These calculated values have been blurred a little, so none is exact.

In the case of a defect pair of O at an interstitial site and P incorporated on the Si sublattice ($\mathrm{O_{i}}$–$\mathrm{P_{Si}}$) in β-Si$_{3}$N$_{4}$ (remark: the host may rearrange around P_Si–O_i(-3)), the (-/3-) defect level below the bottom of the conduction band from approximate DFT-HSE06 is about 0.96 eV.
The approximate DFT-HSE06 result for the (2+/0) defect level below the bottom of the conduction band of Ge on Ga's site next to S on N's site in wurtzite GaN (P63mc) (remark: at or just beyond a band edge in HSE06) is about 0.45 eV.
For a defect pair of an Al vacancy and B incorporated on the Al sublattice ($\mathrm{V_{Al}}$–$\mathrm{B_{Al}}$) in w-AlN (remark: B_Al–v_Al can rearrange into a lower defect), the approximate DFT-HSE06 (2-/3-) defect level below the bottom of the conduction band is 3.1 eV.
With exchange and correlation described by approximate DFT-HSE06, the (3+/+) defect level below the bottom of the conduction band for O on C's site next to interstitial H in 3C-SiC (F-43m) is about 1.86 eV.
Property: (+/0) defect level below the bottom of the conduction band; system: a defect pair of N incorporated on the O sublattice and Mg incorporated on the Hf sublattice ($\mathrm{N_{O}}$–$\mathrm{Mg_{Hf}}$) in monoclinic HfO$_{2}$ (No. 14); approximate DFT-HSE06 value: 3.41 eV.
The (2+/+) defect level below the bottom of the conduction band for a defect pair of Mg incorporated on the Si sublattice and F incorporated on the O sublattice ($\mathrm{Mg_{Si}}$–$\mathrm{F_{O}}$) in low quartz (SiO$_{2}$) (remark: the host may rearrange around F_O–Mg_Si(+2); the host may rearrange around F_O–Mg_Si(+1)), according to approximate DFT-HSE06, is about 7.0 eV.
The table lists the approximate DFT-HSE06 (2+/+) defect level below the bottom of the conduction band for a defect pair of an O vacancy and Nb incorporated on the Zr sublattice ($\mathrm{V_{O}}$–$\mathrm{Nb_{Zr}}$) in monoclinic ZrO$_{2}$ (No. 14) as about 1.9 eV.
Result for a defect pair of Ta incorporated on the Hf sublattice and La incorporated on the Hf sublattice ($\mathrm{Ta_{Hf}}$–$\mathrm{La_{Hf}}$) in ZrHfO$_{4}$ (No. 7, an ordered alloy) (remark: some electrons of La_Hf–Ta_Hf(-3) may be the host's own; some electrons of La_Hf–Ta_Hf(-4) may be the host's own), approximate DFT-HSE06 level, (3-/4-) defect level below the bottom of the conduction band: about -0.29 eV.
Evaluating the (+/0) defect level below the bottom of the conduction band for a defect pair of H at an interstitial site and a vacancy ($\mathrm{H_{i}}$–$\mathrm{V_{Si}}$) in diamond cubic Si (No. 227) with approximate DFT-HSE06 gives about 1.00 eV.
The (+/0) defect level below the bottom of the conduction band obtained with approximate DFT-HSE06 for a defect pair of F incorporated on the O sublattice and Al incorporated on the Ti sublattice ($\mathrm{F_{O}}$–$\mathrm{Al_{Ti}}$) in antiferrodistortive TiSrO$_{3}$ (remark: sensitive to the host's soft mode; the perfect host can distort, which the reference lacks) is 3.52 eV.
The short answer is that the approximate DFT-HSE06 (5+/3+) defect level below the bottom of the conduction band for a defect pair of S incorporated on the O sublattice and F incorporated on the O sublattice ($\mathrm{S_{O}}$–$\mathrm{F_{O}}$) in m-HfO$_{2}$ (remark: F_O–S_O(+5) may not be converged; a level of F_O–S_O may be missing) is about 4.8 eV.
Our approximate DFT-HSE06 estimate of the (3+/-) defect level below the bottom of the conduction band for C on O's site next to Ta on Hf's site in HfO2 (Pca21) is 3.2 eV.
